Learned estimates of DFT results (not first-principles results).

We ran ML-HSE06 on a N antisite on the O site (N_O) in orthorhombic Ge2N2O (space group Cmc21) (remark: further charges may be stable) and found that its (+1/0) level relative to the valence band maximum is 0.4 eV. We ran ML-r2SCAN with HSE06 band edges on Zn on Ga's site in Ga7AlP8 (space group F-43m) (remark: further charges may be stable) and found that its (+1/0) level relative to the valence band maximum is 0.0 eV. We ran ML-r2SCAN with HSE06 band edges on Te on F's site in MgGaF5 (space group C2221) (remark: further charges may be stable) and found that its (+1/0) level relative to the valence band maximum is 4.2 eV. We ran ML-DD-RSH-CAM on interstitial Ag in BaAgSb (space group P63/mmc) (remark: further charges may be stable) and found that its (+1/0) level relative to the valence band maximum is 0.4 eV.